Machine-learning estimates, not calculations

hexagonal HfB$_{2}$ (11$\bar{2}$0) on orthorhombic Sr$_{2}$Sn (100) / ML-estimated r2SCAN+rVV10 (remark: this method failed a lab check: work of separation) / work of separation 2.02 J/m²
P63/mmc Zr(0001) on P4/mmm MnPt(001) / ML-estimated r2SCAN+rVV10 / work of separation 4.16 J/m²
cubic Cu$_{3}$Au (100) on tetragonal Pd$_{4}$S (110) / ML-estimated r2SCAN+rVV10 / work of separation 3.47 J/m²
trigonal SnSe$_{2}$ (0001) on cubic KHgF$_{3}$ (100) / ML-estimated r2SCAN+rVV10 / work of separation 0.44 J/m²
Fd-3m ZnFe2O4(100) on Fd-3m ZnRh2O4(100) / ML-estimated r2SCAN+rVV10 / work of separation 5.34 J/m²
cubic TiRe (100) on cubic SrF$_{2}$ (110) / ML-estimated r2SCAN+rVV10 (remark: this method failed a lab check: work of separation) / work of separation 0.69 J/m²
cubic Pb (111) on cubic BAs (111)A / ML-estimated r2SCAN+rVV10 (remark: this method failed a lab check: work of separation) / work of separation 1.34 J/m²
cubic AlAs (110) on rhombohedral RbHoSe$_{2}$ (0001) / ML-estimated r2SCAN+rVV10 / work of separation 0.16 J/m²
cubic LaRu$_{2}$ (110) on cubic La$_{2}$O$_{3}$ (110) / ML-estimated r2SCAN+rVV10 (remark: this method failed a lab check: work of separation) / work of separation 1.43 J/m²
Fm-3m ZrO2(110) on C2/c BiO2(100) / ML-estimated r2SCAN+rVV10 / work of separation 1.29 J/m²
Fm-3m PaN(100) on P4/nmm CaHCl(001) / ML-estimated r2SCAN+rVV10 (remark: this method failed a lab check: work of separation) / work of separation 0.61 J/m²
orthorhombic YSi (010) on hexagonal ZnS (0001)B / ML-estimated r2SCAN+rVV10 (remark: this method failed a lab check: work of separation) / work of separation 1.54 J/m²